ML estimates for possibly hypothetical materials (not calculations):

[ML-DFT-r2SCAN] Cr2Zn3S6 (space group C2/c, #15): estimated band gap = 1.08 eV
[ML-DFT-r2SCAN] Al20Cr2Y (space group Fd-3m, #227): estimated band gap = 0.00 eV